Estimates from a network trained on simulations for real and hypothetical materials (not calculations).

## Ag₁₂AlSn₃Sr₂ (space group Pbca, orthorhombic)
ML-r2SCAN results
plasma frequency: 3.46 eV

## YMg3AgTe3Pd2 (space group P4/n), (001) surface
ML-PBEsol results
surface energy: 0.49 J/m2